ML estimates for possibly hypothetical materials (not calculations).

[ML-r2SCAN] orthorhombic Ga-Hg compound Ga2Hg in Pnma, #62: ΔE_f with SOC = 0.08 eV/atom
[ML-r2SCAN] monoclinic Zr-W compound ZrW in P2_1, #4: ΔE_f with SOC = 0.01 eV/atom